Estimated by a model fitted to DFT

According to surrogate r²SCAN+rVV10, body-centered cubic tungsten (110)/divanadium carbide (010) has an interfacial work of separation of 5.2 J m-2.